Estimates, from a fitted model

Using LaRbAs2Se6? Its ML-estimated band gap is 1.77 eV.
This thesis concerns GePb2O6, which has an ML-estimated band gap E_g of 2.5 eV.
The material of interest, Sn0.1Ti0.9O2, has an ML-estimated energy gap of 3.24 eV.
This thesis concerns NiCu2S10, which has an ML-estimated band gap E_g of 1.08 eV.